Estimates, from a fitted model

Columns: ML-estimated volume per atom [Å³]; ML-estimated thermal conductivity [W/m·K]
Rb0.8K0.2C4O3I2H4Cl | 17.71, 0.96
HoAu$_{2}$Br$_{8}$ | 31.7, 0.463
CaAl$_{2}$P$_{2}$H$_{6}$O$_{12}$ (Pbca) | 8.98, 2.18
Ga$_{2}$Te$_{2}$H$_{2}$SO$_{11}$ | 11.88, 1.48
CrLa$_{0.15}$B$_{0.85}$O$_{3}$ | 9.47, 7.1
PrCe$_{2}$NbO$_{7}$ | 14.36, 1.16
Be$_{2}$Se$_{7}$Cl$_{6}$ | 27.2, 1.30
BaNb5O8 | 12.80, 11.3
Rb$_{2}$LaNb$_{2}$IO$_{7}$ | 18.46, 1.25
Na2SnF4 (P21/c) | 15.22, 1.28
Ca$_{4}$MgC$_{2}$N$_{6}$ | 14.51, 3.92
Cs$_{2}$K$_{2}$PtI$_{8}$ | 44.2, 0.372
Sr3FeN | 30.3, 1.71
Cs3ClO2 | 31.2, 0.59
Ba$_{2}$DySbTe$_{6}$ (Fm-3m) | 35.4, 0.51
BaZnAsHO$_{5}$ | 12.91, 1.73